Approximate values from a learned model for known or invented materials:

Formula, Space group, Case, Method, Result
Ti5Sb3W, P63/mcm, -, ML-r²SCAN, room-temperature resistivity 91 micro-ohm cm
La4CoIn12, "Im-3m, No. 229", "(La_In + In_La) defect complex, charge: 0", ML-r²SCAN, energy cost of swapping two nearby atoms 1.77 eV